a-Dy0.5Sn0.5O1.5N0.17/GaN stack by ML-r2SCAN with hybrid band edges (remark: a learned potential made the glass; this method failed a lab check; 4f levels left out) -> ΔEc (Dy0.5Sn0.5O1.5N0.17 relative to GaN) -0.18 eV
Sb2Cd5O5 in Amm2 by ML-hybrid DFT (HSE06) -> estimated energy band gap 0.00 eV